# Approximate values from a learned model for materials that may not exist

At the ML-r2SCAN+rVV10 with HSE06 band edges level, Rh(111) on SnO2(110) (rutile structure) shows an electron barrier of 0.17 eV.
At the ML-r2SCAN+rVV10 with HSE06 band edges level, Tl(0001) bonded to rutile-type SnO₂(101) shows an electron barrier of -0.25 eV.
At the ML-r2SCAN+rVV10 with HSE06 band edges level, Ni(111) on Mg-ended KMgF3(001) (cubic perovskite structure) shows an electron barrier of 4.71 eV.
At the ML-r2SCAN+rVV10 with HSE06 band edges level, CuAu(101) bonded to orthorhombic perovskite-type NaTaO₃(001) shows an electron barrier of 0.45 eV.
At the ML-r2SCAN+rVV10 with HSE06 band edges level, Cr(110) bonded to orthorhombic perovskite-type LaGaO₃(010) shows an electron barrier of 2.02 eV.
At the ML-r2SCAN+rVV10 with HSE06 band edges level, Ag(001) bonded to scheelite-type BaWO₄(001) shows an electron barrier of 1.94 eV.
At the ML-r2SCAN+rVV10 with HSE06 band edges level, Cu(111) bonded to Sr-ended orthorhombic perovskite-type SrHfO₃(010) shows an electron barrier of 2.67 eV.
At the ML-r2SCAN+rVV10 with HSE06 band edges level, Ru(0001) bonded to SiO₂(111) (α-cristobalite type) shows an electron barrier of 4.67 eV.